According to ML-r2SCAN, Ga4 O9 Y2 (space group Pbam) has an electron band mass of 0.38 mₑ. At the ML-r2SCAN+rVV10 level, C12H12CoN10O10S2 (space group P-1) shows an electron band mass of 14.9 mₑ. At the ML-r2SCAN level, Sb2(CrO4)3 (space group P21/c) shows an electron band mass of 7.4 mₑ. At the ML-r2SCAN+rVV10 level, Ag1 O7 Sb1 Se2 (space group Cmcm) shows an electron band mass of 1.16 mₑ.